A fitted model's guesses for possibly hypothetical materials (not calculations)

## rubidium fluoride (100) deposited on zinc telluride (110)
ML-r²SCAN+rVV10 results
remark: this method failed a lab check
interfacial work of separation: 0.2 J/m²

## Nb (Im-3m), dilute Ag solute
ML-DFT-r2SCAN results
enthalpy of dissolution of the solute from its elemental form: 0.7 eV

## amorphous SiO$_2$–MgO–B$_2$O$_3$ (63.9 mol% SiO$_2$, 31.4 mol% MgO, 4.7 mol% B$_2$O$_3$)
ML-DFT-r2SCAN results
remark: a learned potential made the glass
static dielectric constant ε$_0$: 5.5

## C$_{13}$H$_{18}$BrClO$_3$ (P2$_1$)
ML-DFT-HSE06 results
predicted E$_{gap}$: 5.1 eV

## Ag(111) on BeO(11−20) (wurtzite structure)
ML-r²SCAN+rVV10 with HSE06 band edges results
n-type SBH: 5.0 eV

## alumina covered by crystalline Ir$_3$Ag
ML-DFT-r2SCAN results
remark: a learned potential made the glass; this method failed a lab check
effective work function (EWF): 5.1 eV

## amorphous Ge$_{29}$Sb$_{71}$ (at.%)
ML-r²SCAN with HSE06's shift results
remark: a learned potential made the glass; this method failed a lab check
predicted band gap energy by the Tauc method: 0.3 eV

## titanium hydride (112) deposited on iridium trifluoride (10$\bar{1}$1)
ML-r²SCAN+rVV10 results
remark: this method failed a lab check
interfacial work of separation: 3.5 J/m²

## ZrCl$_2$ in bilayer form
ML-r²SCAN+rVV10 results
remark: this method failed a lab check
work of adhesion: 0.25 J/m²

## Ca$_2$MgWO$_6$ (calcium magnesium tungstate) (P2$_1$/c), (001) surface, from the bulk band edges
ML-DFT-HSE06 results
valence band maximum below the vacuum level: 6.0 eV

## Ga$_3$SbAs$_2$ (C222$_1$), temperature: 300
ML-DFT-r2SCAN results
isotopically pure average lattice thermal conductivity at 300 K (r2SCAN, BTE): 22 W m-1 K-1

## zirconia covered by PdIn
ML-DFT-r2SCAN results
remark: a learned potential made the glass
work of separation with slabs frozen at the interface geometry: 0.6 J/m²

## Hf5Si3 on diamond(001)
ML-DFT-r2SCAN results
areal energy density of the interface: 3.6 J/m²

## Mg$_2$SnO$_4$ (magnesium orthostannate) (Imma), Sn-on-Mg antisite
ML-DD-RSH-CAM results
remark: further charges may be stable
(0/+) defect level above the top of the valence band: 5.5 eV

## Lu$_3$Pt$_3$In$_8$(010) surface (Immm)
ML-DFT-r2SCAN results
surface energy: 0.9 J/m²

## gallium arsenide (001)/HfNi$_2$Ga interface
ML-DFT-r2SCAN results
areal energy density of the interface: 0.7 J/m²